1. trigonal niobium phosphide Nb2P (No. 164): ML-DFT-r2SCAN intrinsic resistivity at 300 K 25 micro-ohm cm
2. tetragonal intermetallic InPb (No. 123): ML-DFT-r2SCAN intrinsic resistivity at 300 K 19 micro-ohm cm
3. tetragonal strontium silver germanide SrAg2Ge2 (No. 139): ML-DFT-r2SCAN intrinsic resistivity at 300 K 12 micro-ohm cm
4. IrB2 (P63/mmc): ML-DFT-r2SCAN intrinsic resistivity at 300 K 30 micro-ohm cm